Estimated by a model fitted to DFT

Crystal & Functional & Work of separation [J/m²] \\
\hline
P63/mmc Ti(10-11) on P63/mmc TiSe(10-10) & ML-r2SCAN+rVV10 & 2.83 \\